At the ML-r2SCAN level, the (001) surface plane of SmSnAl (No. 62) shows a work function of 3.86 eV.
At the ML-r2SCAN+rVV10 level, Y2Sn3Te6 (C2/m) shows a m_h of 0.266 m0.
At the ML-HSE06+SOC level, In0.625Ga0.375P/ZnS0.625Te0.375 on Al0.6875Ga0.3125As(001) (remark: this method failed a lab check) shows a valence band step from the second layer to the first layer of 0.01 eV.
According to ML-r2SCAN+rVV10 with HSE06 band edges, the Re(10-10)/1L BiOBr junction (remark: this method failed a lab check) has an n-SBH of -0.48 eV.
At the ML-r2SCAN level, Au3Cu/3C-SiC(110) shows an interface energy per unit area of 1.91 J/m^2.
According to ML-r2SCAN+rVV10, averaged at 300 K, Hf5Zr2Si2O18 (No. 12) has an average hole effective mass of 3.6 m0.
At the ML-G0W0 with spin-orbit coupling level, Ag2In2SiS6 (No. 9) shows an estimated E_gap of 2.35 eV.
According to ML-r2SCAN+rVV10, the InAs(110)/CuAlTe2(110) interface (remark: this method failed a lab check) has a W_sep of 1.18 J/m^2.
At the ML-r2SCAN level, TaAl2Sn3Pd18 (No. 160) shows a rigidity modulus of 65 GPa.
According to ML-r2SCAN, Nb5Pt4As4 (I4/m) has an estimated E_gap of 0.00 eV.
According to ML-r2SCAN+U and HSE06, MnFe(LaO3)2 (No. 2) has a high-frequency dielectric constant of 5.35.
At the ML-r2SCAN+rVV10 level, a Ba(110) coating on MgF2(110) (remark: this method failed a lab check) shows a W_sep of 0.68 J/m^2.